Compound	Symmetry	System	Theory	Remark	Result
C4H7I2NS2	Cc	-	ML-r2SCAN+rVV10	-	electron effective mass m* 4.3 m₀
Ag3Hf on amorphous HfO2 with 2 O/nm² between them	-	-	ML-DFT-r2SCAN	a learned potential made the glass; this method failed a lab check	Φm,eff 3.93 eV
Ta₅Au	Cmmm	-	ML-DFT-r2SCAN	-	incompressibility 212 GPa
VW deposited on ZrO₂, with 2 interfacial O atoms per nm²	-	-	ML-DFT-r2SCAN	a learned potential made the glass; this method failed a lab check	Φm,eff 3.95 eV
CsSn₂	P-3m1	-	ML-optB86b-vdW	-	estimated bandgap 0.00 eV
Y6Al3ZnAg3Pd7	I-4m2	(101) surface	ML-DFT-r2SCAN	-	electron work function 3.52 eV
crystalline Zr₃TiN₄ deposited on HfO₂	-	-	ML-DFT-r2SCAN	a learned potential made the glass	ideal work of separation with unrelaxed surfaces 2.15 J m-2
MgCd₃Se₄	P-43m	In substituting for Cd	ML-DD-RSH-CAM	further charges may be stable	trap level Et − Ev (1+/0) 2.64 eV
Mn2Mo2O7	Pa-3	-	ML-r2SCAN+U	-	electron effective mass m* 2.8 m₀
UZr₂C₃	Im-3m	-	ML-DFT-r2SCAN	-	incompressibility 211 GPa
C₂H₅K₂NO₅S₂	P2₁/c	-	ML-DFT-HSE06	-	estimated bandgap 7.04 eV
YB₁₂(111) (Fm-3m)/SrAu₂O₄(100) (I4₁/a)	-	-	ML-r2SCAN+rVV10 with HSE06 band edges	this method failed a lab check	ΦBn 1.38 eV
In0.125Ga0.875As0.1875Sb0.8125/Al0.6875Ga0.3125Sb on InP(001)	-	-	ML-HSE06 + spin-orbit coupling	this method failed a lab check	ΔEv (In₀.₁₂₅Ga₀.₈₇₅As₀.₁₈₇₅Sb₀.₈₁₂₅ relative to Al₀.₆₈₇₅Ga₀.₃₁₂₅Sb) 0.20 eV
Sn	I41/amd	dilute Ge solute	ML-DFT-r2SCAN	-	solution energy relative to the elemental solute 0.47 eV
glassy Al₀.₅₃La₀.₂₈Ca₀.₁₉O₁.₄₀₅	-	-	ML-r2SCAN+rVV10	a learned potential made the glass	ρ 4.14 g/cm3
AgCuAl2Te4	I-4	Mg on Al's site	ML-r2SCAN+rVV10 with HSE06 band edges	further charges may be stable	acceptor ionization energy (0/1-) 0.06 eV
Ag(111) (Fm-3m) on top of Cu₂CdGeS₄(010) (Pmn2₁)	-	-	ML-r2SCAN+rVV10	this method failed a lab check	work of interfacial separation 0.86 J m-2
Rb₃AsO₄	P-43n	Rb vacancy migration, ion charge: 1, path: the easiest	ML-r2SCAN on a learned potential's paths	-	migration energy barrier 0.38 eV
(11-20) ErTlSn surface	P6₃mc	-	ML-DFT-r2SCAN	-	specific surface energy 0.74 J m-2
GaAs/In0.3125Al0.6875As0.6875Sb0.3125 on AlSb(001)	-	-	ML-HSE06 + spin-orbit coupling	this method failed a lab check	ΔEv (GaAs relative to In₀.₃₁₂₅Al₀.₆₈₇₅As₀.₆₈₇₅Sb₀.₃₁₂₅) 0.28 eV
AgSb₀.₂₅Ta₀.₇₅O₃/BaGe₀.₂₅Sn₀.₇₅O₃ heterojunction grown on K₀.₅Ag₀.₅Nb₀.₇₅Sb₀.₂₅O₃(001)	-	-	an ML model of a dielectric-dependent hybrid + spin-orbit coupling	this method failed a lab check	ΔEv (AgTa₀.₇₅Sb₀.₂₅O₃ relative to BaSn₀.₇₅Ge₀.₂₅O₃) 0.62 eV
Ra₆Co₈Cu₂Sb₃AuS₄	P2	-	ML-DFT-r2SCAN	without LO-TO splitting	highest Γ-point phonon frequency 350 cm-1
BiGaSe₃	Fmmm	-	ML-r2SCAN+rVV10	-	formation energy from the elements -0.47 eV/atom
TcPd₉Pb₇O₃₀	I23	-	ML-DFT-r2SCAN	-	ħω_p 1.28 eV
Ge(001) covered by La₂Sn₅	-	-	ML-r2SCAN with HSE06 band edges	this method failed a lab check	ΦBn 0.38 eV
BAsO₄(100) (I-4)/ZrO₂(111) (Fm-3m) heterointerface	-	-	ML-r2SCAN+rVV10 with HSE06 band edges	-	ΔEv (BAsO₄ relative to ZrO₂) -2.26 eV
ML InSe supported on Re(0001)	-	-	ML-r2SCAN+rVV10	-	work of separation without relaxation 2.33 J m-2
glassy Zn₀.₄₂Sn₀.₃₄Ga₀.₁₃Al₀.₁₁O₁.₄₆	-	-	ML-r2SCAN+rVV10	a learned potential made the glass	ρ 5.77 g/cm3
MoCrIr₂	I4/mmm	-	ML-DFT-r2SCAN	-	estimated bandgap 0.00 eV
CaHg₂F₆	P-31m	-	ML-DFT-r2SCAN	-	hole effective mass 5.3 m₀
CaAu4Zn2	I4/mmm	-	ML-DFT-r2SCAN	-	ħω_p 5.74 eV
Nd₂Zr₂O₇/InGaAs₂ heterojunction	-	-	ML-r2SCAN with hybrid band edges	a learned potential made the glass; this method failed a lab check; 4f levels left out	ΔEc (Nd₂Zr₂O₇ relative to InGaAs₂) 2.62 eV